Estimated by a model fitted to DFT

Na(100)/Al(110) stack
functional: estimated r²SCAN+rVV10
work of separation: 1.01 J/m²

TaSb$_2$(001)/Li(110) stack
functional: estimated r²SCAN+rVV10
work of separation: 2.19 J/m²

LuPd(100)/ZrRh$_3$(110) stack
functional: estimated r²SCAN+rVV10
work of separation: 4.72 J/m²

ScAl$_3$C$_3$(0001)/Ba$_5$Nb$_4$O$_{15}$(0001) stack
functional: estimated r²SCAN+rVV10
work of separation: 1.82 J/m²

HfB$_{12}$(110)/Lu(10$\bar{1}$0) stack
functional: estimated r²SCAN+rVV10
work of separation: 5.42 J/m²

ScRh$_3$(100)/Cu$_2$HgGeS$_4$(001) stack
functional: estimated r²SCAN+rVV10
remark: this method failed a lab check: work of separation
work of separation: 2.73 J/m²

MgAu(100)/TiAl$_3$(001) stack
functional: estimated r²SCAN+rVV10
work of separation: 2.81 J/m²

tetragonal MoO$_2$(100)/Sn(110) stack
functional: estimated r²SCAN+rVV10
work of separation: 0.62 J/m²

film of AgMg(110) on Ti-terminated Ti$_2$AlC(0001)
functional: estimated r²SCAN+rVV10
remark: this method has passed no lab check, and failed one on pairs that react
work of separation: 3.15 J/m²

Fm-3m PbTe(100) on P3121 GeO2(01-11)
functional: estimated r²SCAN+rVV10
work of separation: 1.09 J/m²

Fm-3m Al(100) on I4/m Zr5Te4(110)
functional: estimated r²SCAN+rVV10
work of separation: 1.12 J/m²

Tc(10$\bar{1}$0)/PtGe$_2$(110) stack
functional: estimated r²SCAN+rVV10
work of separation: 3.1 J/m²

YIr$_2$(110)/cubic CdSe(110) stack
functional: estimated r²SCAN+rVV10
remark: this method failed a lab check: work of separation
work of separation: 2 J/m²

V$_3$Ge(110)/TaO$_2$(110) stack
functional: estimated r²SCAN+rVV10
work of separation: 3.28 J/m²

Sr$_3$P$_4$(010)/Sc$_2$O$_2$S(0001) stack
functional: estimated r²SCAN+rVV10
work of separation: 0.65 J/m²

film of La(001) on O-terminated PdCoO$_2$(0001)
functional: estimated r²SCAN+rVV10
remark: this method has passed no lab check, and failed one on pairs that react
work of separation: 5.23 J/m²